Machine-learning estimates for known or invented materials (not calculations).

Crystal  Symmetry  Method  Hole eff. mass [m_0]
SrHgF6  R-3  ML-DFT-r2SCAN  10.1
triclinic WCrNa2N4  P1  ML-DFT-r2SCAN  2.20